Neural-network predictions for possibly hypothetical materials (not first-principles results):

## Al (001) on top of Sn-terminated CaSnO3 (010) (orthorhombic perovskite type)
ML-r2SCAN+rVV10 with HSE06 band edges results
n-type Schottky barrier: 0.53 eV

## Tl(0001) on Al2O3(01−12) (corundum structure)
ML-r2SCAN+rVV10 with HSE06 band edges results
n-type Schottky barrier: 3.73 eV

## Sn (100) on top of BeAl2O4 (101) (olivine type)
ML-r2SCAN+rVV10 with HSE06 band edges results
n-type Schottky barrier: 4.57 eV

## CuAu (101) on top of LaAlO3 (10−14) (rhombohedral perovskite type)
ML-r2SCAN+rVV10 with HSE06 band edges results
n-type Schottky barrier: 1.84 eV